Estimates for ideal, clean interfaces

With surrogate r2SCAN+rVV10, we obtain for the orthorhombic Na3AgO2 (001)/orthorhombic Bi2SiO5 (100) interface an ideal work of separation of 0.68 J/m2.

With surrogate r2SCAN+rVV10, we obtain for Fm-3m Ca(111) on R-3m NaHoS2(10-14) (remark: this method failed a lab check: work of separation) an ideal work of separation of 1.15 J/m2.

Calculations on the hexagonal Nb2GaC (0001)/cubic SrHg (111) interface with surrogate r2SCAN+rVV10 yield an ideal work of separation of 2.38 J/m2.

Calculations on the fcc Cu (111)/tetragonal Nb4O5 (100) interface with surrogate r2SCAN+rVV10 yield an ideal work of separation of 2.8 J/m2.